Learned estimates of DFT results (not simulated directly).

- Nd2O2Se(01-11) on a Bi2GeTe4(0001) substrate: ML-r2SCAN+rVV10 with HSE06 band edges (remark: 4f levels left out) valence band step from Bi2GeTe4 to Nd2O2Se -0.1 eV
- HfZr3O8 (I-42m), Mg on Hf's site: ML-hybrid DFT (HSE06) (remark: further charges may be stable) transition level ε(0/+1) measured from the VBM 1.2 eV
- BaMg3SiAsP3 (P-1): ML-HSEsol (remark: without LO-TO splitting) ω_max(Γ) 474 cm⁻¹
- Ra2ScNpO6(331) slab (Fm-3m, no. 225): ML-r2SCAN+rVV10 IP 3.5 eV
- NiCuGaAl (F-43m, no. 216): ML-DFT (r2SCAN) bulk modulus K 156 GPa
- Ca2GaIrO6 (P21/c), interstitial Ga: ML-r2SCAN with HSE06 band edges (remark: further charges may be stable) transition level ε(0/+1) measured from the VBM 1.5 eV
- silver (P63/mmc, no. 194), dilute Cu impurity: ML-DFT (r2SCAN) solution energy relative to the elemental solute 0.4 eV
- AlAsSb (Sb content 37.5%)–InGaP (In content 43.75%) heterointerface, coherently strained to (001)-oriented InP: ML-HSE06+SOC (remark: this method failed a lab check) valence band step from In0.4375Ga0.5625P to AlAs0.625Sb0.375 0.2 eV